Approximate values from a learned model for known or invented materials (not calculations).

ML-HSE06 on a learned potential's paths run on Cs2SmYS4 [Pmma], Sm migration by the vacancy mechanism, charge: 2, path: the easiest finished: migration barrier = 1.94 eV